Estimated by a model fitted to DFT

C atom at an interstitial site carrying total charge -2 in ZnSe (zinc-blende) was studied in ML-predicted r2SCAN, where its long-range migration barrier equals 1.01 eV.
The nearest-neighbour pair of interstitial Ga and one Hf atom in place of a host Ga atom in wurtzite GaN (P63mc) was studied in ML-predicted HSE06 (remark: shallow levels aren't counted), where its +2/0 charge-state transition energy above the VBM equals 2.83 eV.
Within ML-HSE06, the V_Zr defect paired with the F interstitial at nearest-neighbour distance in monoclinic ZrO2 (remark: shallow levels aren't counted) is found to have a transition level above valence band (-1/-3) of 2.12 eV.
Within ML-estimated HSE06, an interstitial H atom and one Nb atom in place of a host Si atom on neighbouring sites in orthorhombic Si2N2O is found to have an energy gain upon Nb_Si(0) + H_i(-1) → Nb_Si–H_i(-1) of 0.96 eV.